Estimates, from a fitted model

Columns: ML-estimated fundamental gap [electronvolts]; ML-estimated enthalpy of formation ΔH_f [eV/atom]; ML-estimated high-frequency dielectric constant; ML-estimated thermal conductivity [W/(m K)]
Li$_{2}$ZnSiS$_{4}$ = 4.0 -1.22 4.39 3.76
CdAg$_{4}$Br$_{6}$ = 2.7 -0.64 4.21 0.301
NaSiInSe$_{4}$ = 2.7 -0.81 5.2 1.04
Ir$_{6}$Li$_{32}$S$_{21}$ = 1.9 -1.20 5.1 2.55
NaMnIrO$_{4}$ = 0.57 -1.56 6.4 3.18
C$_{4}$H$_{19}$Cs$_{18.92}$Na$_{0.08}$Hg$_{7}$N$_{4}$O$_{19}$ = 2.9 -1.08 3.12 0.63
Tl$_{2}$AgKSe$_{4}$ = 1.1 -0.47 8.3 0.398
Ag0.2Cu1.8HgI4 (I-42m) = 1.9 -0.36 5.6 0.74
K2MgGa4Te8 = 1.4 -0.71 6.9 0.87
VBiZnO5 = 2.5 -1.93 4.53 1.68
CaCu$_{2}$GeTe$_{4}$ = 0.8 -0.51 10.8 1.34
orthorhombic ZrSiTe$_{4}$ (Cmc2$_{1}$) = 0.77 -0.63 10.8 1.15
Sr$_{2}$CdF$_{12}$ = 4.1 -2.12 2.35 1.16
LiBe$_{0.92}$La$_{0.08}$P = 1.8 -0.70 8.2 4.61
Cs$_{3}$GdCl$_{6}$ = 5.8 -2.45 2.57 0.78
ErOF = 7.1 -4.23 3.13 5.3
tetragonal Eu$_{2}$ZnGe$_{1.2}$Se$_{0.8}$S$_{6}$O (P-42$_{1}$m) = 2.1 -1.40 5.7 1.32
BHSeO = 4.1 -1.16 3.43 3.49
Pr(FeSe$_{2}$)$_{3}$ = 0.38 -0.83 11.4 1.64
La0.85Nd0.15BS3 = 2.9 -1.56 6.0 1.30
Rb$_{2}$Sb$_{6}$PbO$_{18}$ = 2.7 -1.63 3.55 4.72
K6Mn0.92Be0.08Te4 = 2.5 -1.11 3.94 1.04
Ca$_{2}$TiO$_{3}$F$_{2}$ = 3.5 -3.66 3.32 3.05
Ca$_{3}$Sc$_{2}$Ge$_{3}$S$_{12}$ = 2.3 -1.49 5.5 1.77
Hg$_{7}$As$_{4}$SnBr$_{6}$ = 1.6 -0.40 7.2 0.420
MgEr$_{2}$S$_{4}$ = 3.3 -2.15 4.92 3.19
GaSb$_{0.8}$Bi$_{0.2}$ = 0.32 -0.16 16.3 6.5
NaErGeO$_{4}$ = 5.2 -2.78 3.03 3.59
Cs2AgBiBr5.86I0.14 = 2.2 -1.25 4.79 0.332
SbTeRh$_{0.7}$Pt$_{0.3}$ = 0.30 -0.55 24.6 3.97
Lu0.9Y0.1H3 = 2.4 -0.59 7.1 4.46
Li$_{2}$Gd$_{4}$Fe$_{4}$O$_{13}$ = 2.2 -2.73 4.94 3.89